Estimates for ideal, clean interfaces

tetragonal barium ditelluride (101) deposited on orthorhombic LaOS(110)
functional: ML-predicted r2SCAN+rVV10
ideal work of separation: 0.94 J/m^2

cubic zirconia(111) deposited on orthorhombic calcium sulfate (001)
functional: ML-predicted r2SCAN+rVV10
ideal work of separation: 0.78 J/m^2

Pnma NdBO3(011) on R-3m Al4C3(0001)
functional: ML-predicted r2SCAN+rVV10
ideal work of separation: 1.17 J/m^2

strontium(001)/B-terminated rhombohedral MoB2-type molybdenum diboride (0001)
functional: ML-predicted r2SCAN+rVV10
remark: this method has passed no lab check, and failed one on pairs that react
ideal work of separation: 2.63 J/m^2